Estimated by a model fitted to DFT

{"compound": "LaPb3(111) (Pm-3m)/SnF3(111) (Fm-3m) junction", "method": "surrogate r2SCAN+rVV10", "remark": "this method failed a lab check: work of separation", "interface separation energy [J/m2]": 0.68}
{"compound": "P63/mmc Ti(10-11) on Pm-3m TiRe(100)", "method": "surrogate r2SCAN+rVV10", "interface separation energy [J/m2]": 6.48}
{"compound": "I4/mmm TiAl3(101) on P-31c Ti6O(10-10)", "method": "surrogate r2SCAN+rVV10", "interface separation energy [J/m2]": 3.75}
{"compound": "K2Pt(111) (Fm-3m)/CaCrO4(110) (I41/amd) junction", "method": "surrogate r2SCAN+rVV10", "interface separation energy [J/m2]": 0.48}
{"compound": "P63/mcm Hf5Ge3(10-11) on I4/mcm CuAl2(101)", "method": "surrogate r2SCAN+rVV10", "interface separation energy [J/m2]": 3.19}
{"compound": "Pmc21 AlInN2(010) [wurtzite (10-10)] on P-3m1 HfSe2(0001)", "method": "surrogate r2SCAN+rVV10", "interface separation energy [J/m2]": 0.49}
{"compound": "ThNi2(10-10) (P6/mmm)/Cr(110) (Im-3m) junction", "method": "surrogate r2SCAN+rVV10", "interface separation energy [J/m2]": 4.36}
{"compound": "Hf5Te4(110) (I4/m)/NbRu(101) (P4/mmm) junction", "method": "surrogate r2SCAN+rVV10", "interface separation energy [J/m2]": 2.44}
{"compound": "Ti2O(0001) (P-3m1)/Si3N4(0001) (P63/m) junction", "method": "surrogate r2SCAN+rVV10", "remark": "this method failed a lab check: work of separation", "interface separation energy [J/m2]": 4.76}
{"compound": "P-3m1 ZrTe2(0001) on P21/c BaO2H2(001)", "method": "surrogate r2SCAN+rVV10", "remark": "this method failed a lab check: work of separation", "interface separation energy [J/m2]": 0.35}
{"compound": "P63/mmc Cd(0001) on R-3c Ni3C(11-23)", "method": "surrogate r2SCAN+rVV10", "interface separation energy [J/m2]": 2.55}
{"compound": "KBr(110) (Fm-3m)/SnO2(100) (P42/mnm) junction", "method": "surrogate r2SCAN+rVV10", "interface separation energy [J/m2]": 0.67}